# Predictions of a model fitted to DFT

ML-r2SCAN predicts that Ag4Sb2S7 [C2/c] has a bulk modulus B of 32 GPa.

ML-r2SCAN predicts that YTi2Al [Cmcm] has a bulk modulus B of 75 GPa.

ML-r2SCAN predicts that Zr7ScO4 [C2] has a bulk modulus B of 159 GPa.

ML-r2SCAN predicts that TlGe2TaO8 [I-4m2] has a bulk modulus B of 193 GPa.

ML-r2SCAN gives BaDyAu2Ga2 [P-3m1] a bulk modulus B of 63 GPa.

ML-r2SCAN predicts that Ti4Co4Ge7 [I4/mmm] has a bulk modulus B of 168 GPa.

ML-r2SCAN predicts that NbMn2Pd9 [P4/mmm] has a bulk modulus B of 175 GPa.

ML-r2SCAN gives Ru6NiIr [P-6m2] a bulk modulus B of 320 GPa.

ML-r2SCAN predicts that V11Co [Immm] has a bulk modulus B of 180 GPa.

ML-r2SCAN gives Ti3Mo2Ni [P4/mmm] a bulk modulus B of 173 GPa.

ML-r2SCAN predicts that Ba4Co2CuBiN2 [P4/mmm] has a bulk modulus B of 52 GPa.

ML-r2SCAN+U predicts that YLi3Ni4O12 [Im-3] has a bulk modulus B of 174 GPa.